crystal  theory  remark  ε(0)
a-SiZrCaON (33.3 at.% Si, 4.5 at.% Zr, 3.3 at.% Ca, 18.8 at.% O and 40 at.% N)  ML-r²SCAN  a learned potential made the glass  9.8
a-HfAlON (22.9 at.% Hf, 16.6 at.% Al, 40.6 at.% O and 20 at.% N)  ML-r²SCAN  a learned potential made the glass  17.3
amorphous Zr32N23C40H5 at 2.279 g/cm³  ML-r²SCAN  a learned potential made the glass  17.9
amorphous B53Ge47 oxide  ML-r²SCAN  a learned potential made the glass  4.51
amorphous boron yttrium silicon zinc oxide (B₀.₆₇Y₀.₁₉Si₀.₀₉Zn₀.₀₅O₁.₅₂)  ML-r²SCAN  a learned potential made the glass  7.02
amorphous Al76C24 at 2.454 g/cm³  ML-r²SCAN  a learned potential made the glass  16.6
amorphous zinc tungsten germanium oxide (Zn₀.₇W₀.₁₅Ge₀.₁₅O₁.₄₅)  ML-r²SCAN  a learned potential made the glass  12.6
a-HfLaSnTiON (17 at.% Hf, 10.3 at.% La, 9.5 at.% Sn, 2.8 at.% Ti, 33.2 at.% O and 27.2 at.% N)  ML-r²SCAN  a learned potential made the glass  23.8
a-Si-Ti-Sn-O (cation ratio Si:Ti:Sn = 57:31:12)  ML-r²SCAN  a learned potential made the glass  7.6
amorphous hafnium niobium lanthanum oxide (Hf₀.₄₂Nb₀.₄₂La₀.₁₆O₂.₁₃)  ML-r²SCAN  a learned potential made the glass  21.0
amorphous aluminum silicon boron lanthanum oxide (Al₀.₃₈Si₀.₃₂B₀.₁₆La₀.₁₄O₁.₆₆)  ML-r²SCAN  a learned potential made the glass  7.9
amorphous zinc tin aluminum oxide (Zn₀.₆₈Sn₀.₂₉Al₀.₀₃O₁.₃₀₅)  ML-r²SCAN  a learned potential made the glass  14.0
amorphous Hf84Co16 oxynitride with 25% N  ML-r²SCAN  a learned potential made the glass  21.7
amorphous silicon calcium boron oxide (Si₀.₄₃Ca₀.₃₇B₀.₂O₁.₅₃)  ML-r²SCAN  a learned potential made the glass  7.36
a-Se-Ge-As-Te (24 at.% Ge, 18 at.% As and 9 at.% Te, balance Se)  ML-r²SCAN  a learned potential made the glass  11.5
a-Al-P-O (cation ratio Al:P = 85:15)  ML-r²SCAN  a learned potential made the glass  7.37
amorphous N66Ga26La8 oxide  ML-r²SCAN  a learned potential made the glass  8.2
amorphous Pt48Si30La22 oxide  ML-r²SCAN  a learned potential made the glass  12.7
a-Zr-Al-O (cation ratio Zr:Al = 87:13)  ML-r²SCAN  a learned potential made the glass  22.2
amorphous Zn36In26Sn25Al13 oxide  ML-r²SCAN  a learned potential made the glass  14.2
a-Nb-B-O (cation ratio Nb:B = 89:11)  ML-r²SCAN  a learned potential made the glass  21.7
amorphous Si71Nb29 oxide  ML-r²SCAN  a learned potential made the glass  6.27
a-HfAlON (23.1 at.% Hf, 18.2 at.% Al, 29.4 at.% O and 29.4 at.% N)  ML-r²SCAN  a learned potential made the glass  18.1
amorphous silicon lanthanum aluminum oxide (Si₀.₅La₀.₃₁Al₀.₁₉O₁.₇₅)  ML-r²SCAN  a learned potential made the glass  10.6
amorphous aluminum silicon yttrium oxide (Al₀.₆Si₀.₂₅Y₀.₁₅O₁.₆₂₅)  ML-r²SCAN  a learned potential made the glass  8.5
amorphous Sb21Ge9Te61Se9  ML-r²SCAN  a learned potential made the glass  36.8
amorphous aluminum zirconium titanium silicon oxide (Al₀.₄Zr₀.₂₆Ti₀.₂₂Si₀.₁₂O₁.₈)  ML-r²SCAN  a learned potential made the glass  14.4
amorphous tantalum calcium hafnium oxide (Ta₀.₄₁Ca₀.₃Hf₀.₂₉O₁.₉₀₅)  ML-r²SCAN  a learned potential made the glass  16.8
amorphous Ti47La43Al10 oxide  ML-r²SCAN  a learned potential made the glass  23.2
a-SiC₀.₂₉₈N₀.₄₅₆ (mass density 2.588 g cm⁻³)  ML-r²SCAN  a learned potential made the glass  12.6
a-Se-B-Ga (11 at.% B and 3 at.% Ga, balance Se)  ML-r²SCAN  a learned potential made the glass  8.3
amorphous W66Ag25Zr9 oxide  ML-r²SCAN  a learned potential made the glass  13.1